| Compound | Symmetry | System | Theory | Remark | Result |
|---|---|---|---|---|---|
| YN | #225 | interstitial H atom (H(i)) | ML-hybrid DFT (HSE06) | further charges may be stable | transition level above valence band (+1/0) 1.07 eV |
| SrVO3/Si(110) interface, with segregated Mg | - | - | ML-DFT (r2SCAN) | - | interface energy -2.08 J/m² |
| Mo(111)/ML arsenene contact | - | - | ML-r2SCAN+rVV10 with HSE06 band edges | this method failed a lab check | electron barrier 1.10 eV |
| C12H12N4O7 | #4 | (0 0 1) slab | ML-DFT (r2SCAN) | - | surface energy 0.09 J/m² |
| TiN(100)/ML PdSe2 contact | - | - | ML-r2SCAN+rVV10 with HSE06 band edges | this method failed a lab check | electron barrier 0.66 eV |
| Sn2O5S | #114 | Co atom occupying an O lattice site (Co(O)), growth conditions most conducive to defect formation | ML-r2SCAN with HSE06 band edges | further charges may be stable | formation energy with Fermi level in mid gap 2.60 eV |
| CrSbS4 | #12 | (1 1 1) slab, from the bulk band edges | ML-hybrid DFT (HSE06) | - | ionization potential 6.42 eV |
| amorphous SiO2/HfO2 with an oxide layer of 75% La and 25% Hg | - | - | ML-DFT (r2SCAN) | a learned potential made the glass; this method failed a lab check; the HfO2 is largely crystalline | threshold shift -0.783 V |
| LaBF8 | #87 | - | ML-r2SCAN+rVV10 | - | mean linear thermal expansion at 300 K 24.8 ppm/K |
| In0.3125Ga0.6875As0.5625Sb0.4375–InxGa1−xP (x = 0.75) heterointerface, strained to GaAs (001) | - | - | ML-HSE06 + spin-orbit coupling | this method failed a lab check | hole barrier from the first layer into the second 1.09 eV |
| Pt7ScLa2Ge3 | #119 | - | ML-DFT (r2SCAN) | - | predicted band gap 0.00 eV |
| W(111)/ML PbI2 contact | - | - | ML-r2SCAN+rVV10 | - | unrelaxed work of separation 0.71 J/m² |